Estimated by a model fitted to DFT

estimated HSE06 predicts that the Y_Hf-Li_i pair in monoclinic HfO2 (remark: shallow levels aren't counted) has a ε(-1/-2) − E_V of 5.6 eV.